Source of all values: a machine-learned model estimating the named method's output, not calculations or measurements. Some random noise has been added.

Surrogate HSE06 predicts the total association energy (energy released when the vacancy and all dopants come together, all species neutral) for a vacancy decorated with two Sb and one Te on adjacent substitutional sites in Si to be 5.9 eV.
Next is P on a host lattice site at an interface site in the Os/Ge(110) stack (remark: an idealized interface), where surrogate r2SCAN puts the energy of segregation (dopant at the optimal interface site minus dopant in the semiconductor) at about -1.3 eV.
Surrogate r2SCAN+rVV10 relaxed adhesion energy (work per area to split the interface, minimized over which surface keeps the impurity) for the Co(0001)/tetragonal zirconia-type ZrO2(001) boundary decorated with an amount of C equivalent to 0.62 ML (remark: this method failed a lab check: a work of adhesion's change between two substrates): 0.8 J/m2.
Checked the surrogate r2SCAN segregation energy per atom (most stable interface position minus a position inside the semiconductor) for an interstitial Ag atom placed at the Hf5Ge3-on-SiGe(001) interface (remark: an idealized interface) and got -2.2 eV.
[surrogate r2SCAN+rVV10] The relaxed adhesion energy (work per area to split the interface, minimized over which surface keeps the impurity) for the Ag(111)/HfO2(111) (baddeleyite structure) junction incorporating an amount of F equivalent to 0.57 ML (remark: this method failed a lab check: a work of adhesion's change between two substrates) is 1.8 J/m².
Within the surrogate HSE06 approximation, the pair stabilization energy (energy saved by combining two neutral defects into a neutral complex) for the centre in rutile TiO2 resulting from the capture of one Au atom in an interstitial position by a vacancy left by a missing O atom takes the value about 3.71 eV.
Surrogate HSE06 predicts the pairwise binding energy for an interstitial Ta atom immediately neighbouring the Ag interstitial in hexagonal La2O3 (remark: all defects neutral) to be about 0.9 eV.
Method: surrogate HSE06; property: binding energy (cost of moving the two defects far apart, all species neutral); structure: the 1NN complex of N on the O sublattice with C at a site normally held by Al in Al2O3 (C2/m); value: 5.5 eV.
For the C_Si substitutional defect at the PdCu3/Si(110) interface (remark: an idealized interface), surrogate r2SCAN gives the interface segregation energy (referenced to the dopant inside the semiconductor, negative if the best interface site attracts it) as -0.62 eV.
With the surrogate r2SCAN functional, the dopant segregation energy (positive if the dopant prefers the semiconductor interior to every interface site) for one Ag atom in an interstitial position at an interface site in the Ti3Sb/Si(001) stack (remark: an idealized interface) works out to -1.48 eV.
